Rough figures, taken from calculations and perturbed at random

Q: What does approximate r2SCAN give for Mn_i with charge +2 in monoclinic HfO2 (unpaired electrons: 3) (remark: If the spin changes on the way, to 5 unpaired electrons, the barrier in r2SCAN could be as low as 2.97 eV; If the spin changes on the way, to 5 unpaired electrons, the barrier in HSE06 could be as low as 2.69 eV)?
A: The energy barrier for diffusion (excluding formation) (along [1 0 1]) is 3.01 eV.

Task: estimate the approximate r2SCAN result for the Mg interstitial carrying total charge +2 in TiO2 (anatase).
Answer: migration enthalpy (in all three dimensions) 0.51 eV

Task: estimate the approximate HSE06 result for mobile interstitial Ca in charge state +2 in AlN (P63mc) (wurtzite).
Answer: migration barrier (within the (0 0 1) plane) 0.25 eV

Task: estimate the approximate r2SCAN result for He_int [0] in GaP (zinc-blende).
Answer: migration energy (in all three dimensions) 0.75 eV

Q: What does approximate r2SCAN give for interstitial P carrying total charge -1 in cubic BN (remark: The r2SCAN search in the smaller supercell gave a path whose top lies 0.3 eV above this path's highest saddle in that same cell)?
A: The energy barrier for diffusion (excluding formation) (in all three dimensions) is 5.77 eV.

Task: estimate the approximate r2SCAN result for the +1 state of Mn_int in Al2O3 (corundum) (remark: At the highest saddle the closed shell isn't the lowest electronic state; If the spin changes on the way, to 4 unpaired electrons, the barrier in r2SCAN could be as low as 2.69 eV; If the spin changes on the way, to 4 unpaired electrons, the barrier in HSE06 could be as low as 2.47 eV; If the spin changes on the way, to 2 unpaired electrons, the barrier in r2SCAN in the smaller cell could be as low as 3.43 eV).
Answer: migration barrier (within the (0 0 1) plane) 4.51 eV

Q: What does approximate HSE06 give for the S_O-V_O pair carrying total charge +2 in Ga2O3 (C2/m) (β-phase)?
A: The activation energy for migration (along [0 1 0]) is 2.54 eV.

Task: estimate the approximate r2SCAN result for vacancy-mediated Hf_B (V_B partner) carrying total charge -2 in BAs (zinc-blende) (remark: In r2SCAN the search met a form with two or more host atoms on other elements' sites, 1.5 eV under the path's top; In r2SCAN, at the lowest form, the triplet lies only +0.37 eV from the closed shell before it relaxes, and it has a path only in the smaller cell).
Answer: diffusion barrier (in all three dimensions) 3.25 eV

Q: What does approximate HSE06 give for diffusing Ru interstitials [+1] in garnet Y3Al5O12 (unpaired electrons: 1)?
A: The migration barrier (along [1 1 1]) is 1.11 eV.

Q: What does approximate r2SCAN give for Au migration by the interstitial mechanism in InGaZnO4 (P2/m) (ordered crystalline, charge +1) (remark: r2SCAN's barrier changed by +0.31 eV from the smaller supercell to the larger, so it may not be converged in the cell's size)?
A: The migration barrier (along [0 1 0]) is 1.22 eV.

Q: What does approximate HSE06 give for Mn in interstitial configuration carrying total charge +1 in ZnTe (F-43m) (zinc-blende, unpaired electrons: 4)?
A: The migration enthalpy (in all three dimensions) is 0.76 eV.

Q: What does approximate HSE06 give for S migration by the interstitial mechanism in GeO2 (P42/mnm) (rutile, charge 0)?
A: The migration barrier (along [0 0 1]) is 0.45 eV.

Q: What does approximate r2SCAN give for Ag_Rh–V_Rh pair in Rh (Fm-3m) (fcc)?
A: The rate-limiting migration barrier (in all three dimensions) is 1.85 eV.

Task: estimate the approximate r2SCAN result for the +3 state of the Cr interstitial in bixbyite Sc2O3 (unpaired electrons: 3) (remark: r2SCAN's barrier changed by -0.40 eV from the smaller supercell to the larger, so it may not be converged in the cell's size).
Answer: hopping barrier for long-range diffusion (in all three dimensions) 2.14 eV

Q: What does approximate r2SCAN give for In interstitial in charge state +3 in SnO2 (P42/mnm) (rutile)?
A: The migration barrier (along [0 0 1]) is 0.12 eV.

Q: What does approximate r2SCAN give for the +3 state of the interstitial Mn atom in HfZrO4 (ordered ferroelectric, unpaired electrons: 4)?
A: The migration barrier (along [1 0 0]) is 2.07 eV.

Task: estimate the approximate r2SCAN result for S_Si with a neighbouring V_Si carrying total charge +1 in SiC (P63mc) (4H, unpaired electrons: 1).
Answer: energy barrier for diffusion (excluding formation) (within the (0 0 1) plane) 5.54 eV

Q: What does approximate r2SCAN give for Pd_Ta–V_Ta pair in Ta (bcc)?
A: The long-range migration barrier (in all three dimensions) is 2.07 eV.

Task: estimate the approximate r2SCAN result for diffusing S interstitials in the 0 charge state in zinc-blende ZnSe.
Answer: hopping barrier for long-range diffusion (in all three dimensions) 0.65 eV

Task: estimate the approximate r2SCAN result for interstitially diffusing Ge in charge state 0 in Si3N4 (β-phase).
Answer: rate-limiting migration barrier (along [0 0 1]) 0.34 eV

Task: estimate the approximate r2SCAN result for vacancy-mediated Zn_Ti (V_Ti partner) in hcp Ti.
Answer: energy barrier for diffusion (excluding formation) (within the (0 0 1) plane) 0.84 eV

Task: estimate the approximate r2SCAN result for Br in interstitial configuration with charge -1 in SiGe (F-43m) (ordered zinc-blende).
Answer: energy barrier for diffusion (excluding formation) (in all three dimensions) 1.39 eV

Q: What does approximate HSE06 give for S_O + V_O complex carrying total charge +2 in tetragonal SrTiO3?
A: The hopping barrier for long-range diffusion (in all three dimensions) is 0.55 eV.

Task: estimate the approximate HSE06 result for Al_i with charge +1 in Si2N2O (orthorhombic).
Answer: activation energy for migration (along [0 0 1]) 0.71 eV

Task: estimate the approximate r2SCAN result for As-site P with an adjacent As vacancy in the +1 charge state in InGaAs2 (P-4m2) (ordered zinc-blende).
Answer: long-range migration barrier (within the (0 0 1) plane) 2.86 eV

Q: What does approximate r2SCAN give for Sc migration by the vacancy mechanism in Y2O3 (Ia-3) (bixbyite, on Y's site, paired with a vacancy of Y, charge -3)?
A: The migration enthalpy (in all three dimensions) is 2.69 eV.

Q: What does approximate r2SCAN give for the +1 state of the Cl_O-V_O pair in ZrO2 (P21/c) (monoclinic) (remark: At the highest saddle the closed shell isn't the lowest electronic state)?
A: The rate-limiting migration barrier (within the (1 0 0) plane) is 1.91 eV.

Q: What does approximate HSE06 give for migration of interstitial O in InP (F-43m) (zinc-blende, charge 0)?
A: The activation energy for migration (in all three dimensions) is 2.43 eV.

Task: estimate the approximate r2SCAN result for Cr migration by the interstitial mechanism in GaAs (F-43m) (zinc-blende, charge +1, unpaired electrons: 5).
Answer: rate-limiting migration barrier (in all three dimensions) 0.24 eV

Task: estimate the approximate r2SCAN result for H_int [+1] in HfSiO4 (zircon-type).
Answer: long-range migration barrier (along [0 0 1]) 0.45 eV

Q: What does approximate r2SCAN give for P_i^-1 in WS2 (bulk 2H)?
A: The migration energy (within the (0 0 1) plane) is 1.49 eV.

Task: estimate the approximate r2SCAN result for mobile interstitial Be [+2] in ZnO (P63mc) (wurtzite).
Answer: migration enthalpy (within the (0 0 1) plane) 0.71 eV